Approximate values: calculated results with some random noise added.

Approximate HSE06 | the (C_O + Cl_O) complex in monoclinic Ga2O3 (remark: C_O–Cl_O(+5) may not be converged; the host may rearrange around C_O–Cl_O(+5)) | charge-state transition level (+/5+) referenced to the VBM | about 1.5 eV
Note that the approximate HSE06 association energy (isolated defects minus complex) for (Ca_Hf-Sr_Hf)[-] formed from Ca_Hf[0] + Sr_Hf[-] for Ca on Hf's site next to Sr on Hf's site in monoclinic HfO2 (P21/c) (remark: the host may rearrange around Ca_Hf–Sr_Hf(-1); the host may rearrange around Ca_Hf(0)) is about 1.35 eV.
Checked the approximate HSE06 (Ansatz, unrelaxed) E_seg relative to the bulk for substitutional Ga on Si site 3 of plane 5, with 4 Si nearest neighbors, in wide sample 3 of an amorphous Ti0.50Si0.50 contact to Si and got -0.80 eV.
If approximate HSE06 is used for Sb migration by the interstitial mechanism in CaF2 (Fm-3m, fluorite-type, charge -1) (remark: The lowest form's or the saddle's largest moves, in the smaller cell and then in HSE06, add up to over 0.8 Å, so HSE06's value is less sure), the resulting migration barrier for 3D diffusion is 0.18 eV.
If you need the ΦBp for cubic LaS (100) deposited on orthorhombic Sr2SnS4 (100) (remark: this method failed a lab check: a barrier's change between two metals on one substrate), approximate r2SCAN+rVV10 with HSE06 band edges gives about 3.2 eV.
When the (Si_Ga + Si_Ga) complex in wurtzite GaN is treated with approximate HSE06, the association energy (isolated defects minus complex) for neutral pair from neutral constituents is -0.19 eV.
For the charge-state transition level (-/0) referenced to the VBM of Zr on Al's site in α-Al2O3 (R-3c), approximate PBE0 yields about 7.7 eV.
When the (Mo_In + O_i) complex in c-In2O3 is treated with approximate HSE06, the association energy (isolated defects minus complex) for neutral pair from neutral constituents is 2.61 eV.
Question: For the S-on-Si defect in atomic layer 5 (site 4, next to 4 Si atoms) of the Si/amorphous Ti0.50Si0.50 junction, sample 1, what is the E_seg relative to the bulk in approximate r2SCAN (Ansatz, unrelaxed)? Answer: about -0.2 eV.
The metastable charge-state transition level (+/2+) under the CBM for the (Ga_Sn + Ga_Sn) complex in alpha-SnO, according to approximate HSE06, is -0.15 eV.
The association energy (isolated defects minus complex) for neutral pair from neutral constituents that approximate HSE06 assigns to the (Si_Ga + V_Ga) complex in zinc-blende GaP (remark: Si_Ga–v_Ga can rearrange into a lower defect; v_Ga can rearrange into a lower defect) is about 2.45 eV.
